Estimated by a model fitted to DFT

monoclinic HfO₂ (P2₁/c, monoclinic), tungsten diffusing interstitially, charge state +6
functional: estimated r²SCAN
migration barrier: 2.45 eV

sapphire (Al₂O₃), complex formed by a substitutional hafnium impurity at the aluminum site and a substitutional beryllium impurity at the aluminum site
functional: ML-predicted HSE
binding energy (positive if they attract) (Be_Al(-1) + Hf_Al(0) → Be_Al–Hf_Al(-1)): 0.4 eV

diamond cubic Si (Fd3̄m, cubic), complex formed by a manganese interstitial and a chromium interstitial
functional: ML-predicted HSE
remark: shallow levels aren't counted
transition level above valence band (+2/+1): 0.37 eV

monoclinic ZrO2 (P21/c), S on O's site next to interstitial Li
functional: estimated HSE
binding energy (positive if they attract) (S_O(0) + Li_i(-1) → S_O–Li_i(-1)): 0.38 eV

4H-SiC, complex formed by a substitutional titanium impurity at the silicon site and a substitutional arsenic impurity at the carbon site
functional: ML-HSE
binding energy (positive if they attract) (As_C(+1) + Ti_Si(-1) → As_C–Ti_Si(0)): 1.14 eV

alpha-GaN, complex formed by a fluorine interstitial and a substitutional carbon impurity at the nitrogen site
functional: ML-estimated HSE
binding energy (positive if they attract) (C_N(+1) + F_i(+1) → C_N–F_i(+2)): 2.68 eV

tetragonal GeO₂, complex formed by a substitutional antimony impurity at the germanium site and a substitutional lanthanum impurity at the germanium site
functional: ML-predicted HSE
binding energy (positive if they attract) (La_Ge(-1) + Sb_Ge(+1) → La_Ge–Sb_Ge(0)): 0.41 eV